Surrogate-model predictions

Task: estimate the estimated HSE06 result for the Y_Si substitutional defect in the first coordination shell of a single F interstitial in α-quartz SiO2 (remark: shallow levels aren't counted).
Answer: (+1/0) level measured from the valence band maximum 0.98 eV

Q: What does surrogate HSE06 give for the H_i defect and the C-on-W substitution on neighbouring sites in bulk 2H-WSe2 (remark: shallow levels aren't counted)?
A: The transition level above valence band (0/-1) is 0.18 eV.

Q: What does ML-estimated HSE06 give for the Se_P-Zr_Ga pair in zinc-blende GaP [F-43m] (remark: shallow levels aren't counted)?
A: The +2/+1 level relative to the VBM is 1.23 eV.

Task: estimate the surrogate HSE06 result for substitutional Hf on the O sublattice next to Y at a Hf site in monoclinic HfO2 [P21/c] (remark: shallow levels aren't counted).
Answer: transition level above valence band (+3/+1) 3.37 eV

Q: What does estimated HSE06 give for the Cu_Ca-La_Ca complex in fluorite CaF2 (remark: shallow levels aren't counted)?
A: The (0/-2) level measured from the valence band maximum is 8.47 eV.

Task: estimate the ML-HSE06 result for Ag on Zr's site next to W on Hf's site in HfZrO4 [Pc] (an ordered alloy) (remark: shallow levels aren't counted).
Answer: transition level above valence band (-3/-4) 5.1 eV

Q: What does ML-estimated HSE06 give for a complex of substitutional lanthanum on the zirconium sublattice and a nitrogen atom at an interstitial site in monoclinic ZrO2 (remark: shallow levels aren't counted)?
A: The ε(+1/0) above the valence band maximum is 2.11 eV.

Task: estimate the estimated HSE06 result for a chlorine atom occupying a carbon site paired with a V_C vacancy in 3C-SiC (remark: shallow levels aren't counted).
Answer: thermodynamic +4/+3 level above the valence band 0.25 eV